Estimates for ideal, clean interfaces

When fcc Al (100) grown on tetragonal MgAs$_{4}$ (101) is calculated with surrogate r²SCAN+rVV10 (remark: this method failed a lab check: work of separation), the work of separation W$_{sep}$ is 0.86 J/m².
We ran surrogate r²SCAN+rVV10 on cubic TmAu (100) grown on orthorhombic Ca$_{2}$Si (001) (remark: this method failed a lab check: work of separation) and found that its work of separation W$_{sep}$ is 1.88 J/m².
When cubic Nb$_{3}$Ge (110) grown on cubic YZn (100) is calculated with surrogate r²SCAN+rVV10, the work of separation W$_{sep}$ is 3.48 J/m².
When tetragonal TiSb$_{2}$ (112) grown on L12 VIr$_{3}$ (111) is calculated with surrogate r²SCAN+rVV10, the work of separation W$_{sep}$ is 3.14 J/m².
We ran surrogate r²SCAN+rVV10 on Fd-3m LaNi2(111) on I-42m Cu2CdSnTe4(001) (remark: this method failed a lab check: work of separation) and found that its work of separation W$_{sep}$ is 2.09 J/m².
We ran surrogate r²SCAN+rVV10 on L12 NbRh$_{3}$ (111) grown on hexagonal Ti$_{2}$InN (0001) and found that its work of separation W$_{sep}$ is 5.38 J/m².
We ran surrogate r²SCAN+rVV10 on α-V$_{3}$S (100) grown on cubic HfRu (110) and found that its work of separation W$_{sep}$ is 3.74 J/m².
We ran surrogate r²SCAN+rVV10 on Fd-3m ZrMo2(111) on Im-3m Mo(111) and found that its work of separation W$_{sep}$ is 5.06 J/m².
When Pm-3n Mo3Si(100) on Pm-3m CuAu3(100) is calculated with surrogate r²SCAN+rVV10, the work of separation W$_{sep}$ is 3.67 J/m².
We ran surrogate r²SCAN+rVV10 on Fm-3m Rh2P(111) on Pnma BaCu2S2(101) (remark: this method failed a lab check: work of separation) and found that its work of separation W$_{sep}$ is 1.48 J/m².
When Fm-3m Co2FeAl(111) on P213 PtAl(111) is calculated with surrogate r²SCAN+rVV10, the work of separation W$_{sep}$ is 4.67 J/m².
We ran surrogate r²SCAN+rVV10 on cubic NbC (100) grown on hexagonal Dy (0001) and found that its work of separation W$_{sep}$ is 2.87 J/m².
When Pm-3m HoHg(111) on R-3c LaAlO3(0001) is calculated with surrogate r²SCAN+rVV10 (remark: this method failed a lab check: work of separation), the work of separation W$_{sep}$ is 1.81 J/m².
When cubic NaBr (110) grown on cubic PbS (110) is calculated with surrogate r²SCAN+rVV10, the work of separation W$_{sep}$ is 0.71 J/m².
When trigonal IrGe$_{4}$ (0001) grown on cubic CoSi$_{2}$ (111) is calculated with surrogate r²SCAN+rVV10, the work of separation W$_{sep}$ is 2.78 J/m².
When fcc Ag (111) grown on cubic CoSi$_{2}$ (111) is calculated with surrogate r²SCAN+rVV10, the work of separation W$_{sep}$ is 2.21 J/m².
When orthorhombic HfSi$_{2}$ (001) grown on triclinic HfZrO$_{4}$ (001) [baddeleyite (001)] is calculated with surrogate r²SCAN+rVV10 (remark: this method failed a lab check: work of separation), the work of separation W$_{sep}$ is 1.7 J/m².
We ran surrogate r²SCAN+rVV10 on cubic ScSb (100) grown on antifluorite Ir$_{2}$P (100) and found that its work of separation W$_{sep}$ is 3.28 J/m².
We ran surrogate r²SCAN+rVV10 on Mg(0001) on In2O3(01−12) (corundum structure) (remark: this method failed a lab check: a work of adhesion's change between two substrates) and found that its work of separation W$_{sep}$ is 2.47 J/m².
We ran surrogate r²SCAN+rVV10 on fcc Cu (111) grown on hexagonal Li$_{3}$P (0001) (remark: this method failed a lab check: work of separation) and found that its work of separation W$_{sep}$ is 1.18 J/m².
When Pm-3m VIr3(110) on R-3m RbHoO2(10-14) is calculated with surrogate r²SCAN+rVV10 (remark: this method failed a lab check: work of separation), the work of separation W$_{sep}$ is 1.62 J/m².
We ran surrogate r²SCAN+rVV10 on NiAl(110) on SnO2(101) (rutile structure) (remark: this method failed a lab check: a work of adhesion's change between two substrates) and found that its work of separation W$_{sep}$ is 2.46 J/m².
We ran surrogate r²SCAN+rVV10 on P-62m TaN(11-20) on R-3m RbLaS2(10-14) (remark: this method failed a lab check: work of separation) and found that its work of separation W$_{sep}$ is 0.78 J/m².
When Fm-3m Ag(110) on Fm-3m ZrN(100) is calculated with surrogate r²SCAN+rVV10, the work of separation W$_{sep}$ is 1.6 J/m².
We ran surrogate r²SCAN+rVV10 on Ti(0001) on LaInO3(001) (orthorhombic perovskite structure) (remark: this method failed a lab check: a work of adhesion's change between two substrates) and found that its work of separation W$_{sep}$ is 4.17 J/m².
When In (101)/MoB$_{2}$ (01−12) is calculated with surrogate r²SCAN+rVV10 (remark: this method has passed no lab check, and failed one on pairs that react), the work of separation W$_{sep}$ is 2.3 J/m².
We ran surrogate r²SCAN+rVV10 on cubic ScB$_{12}$ (110) grown on tetragonal Zr$_{3}$GeO$_{8}$ (001) (remark: this method failed a lab check: work of separation) and found that its work of separation W$_{sep}$ is 2.58 J/m².
We ran surrogate r²SCAN+rVV10 on Sc (0001)/BaO (001) (remark: this method failed a lab check: a work of adhesion's change between two substrates) and found that its work of separation W$_{sep}$ is 1.33 J/m².
When hcp Tl (10-11) grown on orthorhombic RuB$_{2}$ (110) is calculated with surrogate r²SCAN+rVV10, the work of separation W$_{sep}$ is 1.59 J/m².
We ran surrogate r²SCAN+rVV10 on hexagonal YCu$_{5}$ (10-10) grown on orthorhombic Sr$_{2}$Ge (010) (remark: this method failed a lab check: work of separation) and found that its work of separation W$_{sep}$ is 1.84 J/m².
We ran surrogate r²SCAN+rVV10 on tetragonal ThOS (001) grown on trigonal MgO$_{2}$H$_{2}$ (0001) and found that its work of separation W$_{sep}$ is 0.29 J/m².
When Zn(0001) on PtSi(011) (MnP structure) is calculated with surrogate r²SCAN+rVV10 (remark: this method has passed no lab check, and failed one on pairs that react), the work of separation W$_{sep}$ is 1.68 J/m².